Estimates for ideal, clean interfaces

{"compound": "Ta₂N(112̄1̄) on top of ZrB₂(0001)", "method": "ML-estimated r²SCAN+rVV10", "work of separation [J m-2]": 5.42}
{"compound": "MgCl₂(0001) on top of TlBiS₂(0001)", "method": "ML-estimated r²SCAN+rVV10", "work of separation [J m-2]": 0.15}